Estimates for ideal, clean interfaces

Fm-3m Pt(111) on R-3m RbTbSe2(0001) was studied in estimated r2SCAN+rVV10 (remark: this method failed a lab check: work of separation), where its interfacial work of separation equals 0.6 J m-2.